| Compound | Method | Remark | Work of separation [J/m²] |
|---|---|---|---|
| film of KNiF₃(100) (Pm3̄m) on ZnSnAs₂(110) (I4̄2d) | ML-r2SCAN+rVV10 | this method failed a lab check | 0.65 |
| I4mm Pb2ZrTiO6(110) [perovskite (100)] on P-6m2 WN(10-10) | ML-r2SCAN+rVV10 | this method failed a lab check | 1.62 |
| film of Cu(100) (Fm3̄m) on SrS₂(112) (I4/mcm), coincidence cell 4 | ML-r2SCAN+rVV10 | this method failed a lab check | 1.41 |
| Pm-3m HoHg(110) on F-43m CdTe(110) | ML-r2SCAN+rVV10 | this method failed a lab check | 1.25 |
| film of Ti₂AlN(0001) (P6₃/mmc) on YPO₄(110) (I4₁/amd) | ML-r2SCAN+rVV10 | this method failed a lab check | 1.66 |
| Fd-3m NdPt2(110) on Cmcm ZrSi2(021), fit 4 | ML-r2SCAN+rVV10 | this method failed a lab check | 3.27 |
| film of PbTiO₃(100) (P4mm) on BaSe(100) (Fm3̄m) | ML-r2SCAN+rVV10 | this method failed a lab check | 0.84 |
| film of InGaP₂(112) (P4̄m2) [zincblende (110)] on Bi₂Te₂S(0001) (R3̄m) | ML-r2SCAN+rVV10 | this method failed a lab check | 0.27 |
| film of NiGe(001) (Pnma) on Ca(111) (Fm3̄m) | ML-r2SCAN+rVV10 | this method failed a lab check | 2.40 |
| F-43m ZnSe(100) on I4/mmm Dy2O2Te(103) | ML-r2SCAN+rVV10 | this method failed a lab check | 0.90 |
| film of Cu₃Ge(001) (Pmmn) on Zn₂SnO₄(001) (Imma) [spinel (100)] | ML-r2SCAN+rVV10 | this method failed a lab check | 1.36 |
| film of W(100) (Pm3̄n) on As₂Te₃(201) (C2/m), coincidence cell 2 | ML-r2SCAN+rVV10 | this method failed a lab check | 2.94 |